Ti3Pt12Zn (space group P4/mmm), Pt migration by the vacancy mechanism, path: the easiest; ML-r2SCAN on a learned potential's paths; migration barrier 1.68 eV
Ca4Bi2O (space group I4/mmm), Ca migration by the interstitial mechanism, charge: 2, path: the easiest; ML-r2SCAN+rVV10 on a learned potential's paths; migration barrier 0.74 eV
Y-Pd-Ag compound Y6PdAg5 (space group Cmmm), palladium interstitial migration, path: the easiest; ML-r2SCAN on a learned potential's paths; migration barrier 0.59 eV
orthorhombic barium metagermanate, Va(Ba) migration, ion charge: 2, path: the easiest; ML-HSE06 on a learned potential's paths; migration barrier 0.89 eV
orthorhombic SrCuO2, Va(Sr) migration, ion charge: 2, path: the easiest; ML-HSE06 on a learned potential's paths; migration barrier 1.34 eV
cadmium beryllium selenide (CdBe3Se4) (space group P-43m), selenium interstitial migration, path: the easiest; ML-r2SCAN on a learned potential's paths; migration barrier 0.26 eV
PbTiO3 (space group P4mm), O migration by the vacancy mechanism, charge: -2, path: the easiest; ML-r2SCAN on a learned potential's paths; migration barrier 0.67 eV
CsTaP2 (space group C2/c), P migration by the interstitial mechanism, path: the easiest; ML-HSE06 on a learned potential's paths; migration barrier 0.69 eV
Hf-Pt-Sn compound HfPtSn (space group P1), hafnium interstitial migration, path: the easiest; ML-HSE06 on a learned potential's paths; migration barrier 1.97 eV
copper monofluoride (space group C2/m), Va(Cu) migration, path: the easiest; ML-r2SCAN on a learned potential's paths; migration barrier 0.27 eV
magnesium ditantalate (space group Pbcn), Va(O) migration, ion charge: -2, path: the easiest; ML-r2SCAN on a learned potential's paths; migration barrier 1.17 eV
luzonite-type In0.25Ga0.75As, gallium interstitial migration, ion charge: 3, path: the easiest; ML-HSE06 on a learned potential's paths; migration barrier 1.00 eV